Estimates from a network trained on simulations for possibly hypothetical materials (not first-principles results)

ML-r2SCAN meta-GGA gives monoclinic AgAl3O6 [P21/c, #14] an electron density of states mass of 5 m_e.
ML-r2SCAN meta-GGA gives orthorhombic YAl2P3 [Cmc21, #36] an electron density of states mass of 0.8 m_e.
ML-r2SCAN meta-GGA predicts that Ag16InAl15Se8S24 [P1] has an electron density of states mass of 0.24 m_e.
ML-r2SCAN+rVV10 gives monoclinic NH4Na(H2PO4)2 [P21/c, #14] an electron density of states mass of 0.5 m_e.
ML-r2SCAN+U predicts that cubic Mg6CoO8 [Fm-3m, #225] has an electron density of states mass of 3 m_e.
ML-r2SCAN meta-GGA gives KAgGeF6 [P-31c] an electron density of states mass of 0.6 m_e.
ML-r2SCAN+rVV10 predicts that monoclinic Cs5I2Cl3 [C2/m, #12] has an electron density of states mass of 0.4 m_e.
ML-r2SCAN+rVV10 predicts that trigonal TmLiTe2 [P-3m1, #164] has an electron density of states mass of 1.3 m_e.
ML-r2SCAN meta-GGA predicts that Ba3SrBi2O9 [I4mm] has an electron density of states mass of 0.4 m_e.
ML-r2SCAN+U predicts that monoclinic NiSe2O7 [C2/c, #15] has an electron density of states mass of 0.6 m_e.
ML-r2SCAN+rVV10 gives rhombohedral CsInSbH [R3m, #160] an electron density of states mass of 0.17 m_e.
ML-r2SCAN+rVV10 predicts that LiBiS2 [Fdd2] has an electron density of states mass of 0.5 m_e.
ML-r2SCAN+rVV10 predicts that tetragonal LiICl [P422, #89] has an electron density of states mass of 2.5 m_e.
ML-r2SCAN+U+rVV10 predicts that triclinic Cu2PuCl8 [P-1, #2] has an electron density of states mass of 8 m_e.
ML-r2SCAN+U predicts that tetragonal Ra2MnF6 [I4/mmm, #139] has an electron density of states mass of 0.5 m_e.
ML-r2SCAN+rVV10 gives rhombohedral RbAg2SbCl6 [R3, #146] an electron density of states mass of 3 m_e.
ML-r2SCAN+U+rVV10 gives monoclinic Na3CrBr6 [P21/c, #14] an electron density of states mass of 5 m_e.
ML-r2SCAN+rVV10 predicts that MgAsS [Pca21] has an electron density of states mass of 0.9 m_e.
ML-r2SCAN+rVV10 gives monoclinic Rb2MgMn2P2S8 [C2, #5] an electron density of states mass of 4 m_e.
ML-r2SCAN+rVV10 predicts that monoclinic SrAgInSe3 [P21/m, #11] has an electron density of states mass of 0.20 m_e.
ML-r2SCAN+rVV10 gives triclinic C8Na6N4OS [P-1, #2] an electron density of states mass of 4 m_e.
ML-r2SCAN meta-GGA predicts that Ca2Al3BTe8 [P-1] has an electron density of states mass of 0.9 m_e.
ML-r2SCAN+rVV10 gives orthorhombic Ba3PtSe7 [Imm2, #44] an electron density of states mass of 1.4 m_e.
ML-r2SCAN meta-GGA gives trigonal NaAgSnF6 [P-31c, #163] an electron density of states mass of 0.6 m_e.
ML-r2SCAN meta-GGA gives monoclinic Rb3Y2BiO6 [C2/m, #12] an electron density of states mass of 2.7 m_e.
ML-r2SCAN meta-GGA gives trigonal CsCdInF6 [P312, #149] an electron density of states mass of 0.6 m_e.
ML-r2SCAN+U+rVV10 gives orthorhombic Tl2CoCl3F [Immm, #71] an electron density of states mass of 8 m_e.
ML-r2SCAN+U gives orthorhombic Y2FeGe4O12 [Cmme, #67] an electron density of states mass of 0.4 m_e.
ML-r2SCAN meta-GGA predicts that KAl(TeO3)2 [Pnma] has an electron density of states mass of 2.1 m_e.
ML-r2SCAN+rVV10 gives monoclinic TlAlSiO2S [C2/m, #12] an electron density of states mass of 1.0 m_e.
ML-r2SCAN meta-GGA gives orthorhombic CaSi2Se5 [Pbam, #55] an electron density of states mass of 1.1 m_e.
ML-r2SCAN+rVV10 predicts that triclinic C19H16N2O2S [P-1, #2] has an electron density of states mass of 7 m_e.